# Machine-learning estimates for real and hypothetical materials (not simulated directly)

Within ML-RPBE, the (001) surface of RaSc2O4 in Pnma is found to have an adsorption energy of H by RPBE of 0.64 eV.